Estimated by a model fitted to DFT

formula & space group & case & method & neutral-state association energy [eV] \\
\hline
4H-SiC & P63mc & single Cu interstitial and the Ti-on-Si substitution on neighbouring sites & estimated HSE06 & 0.92 \\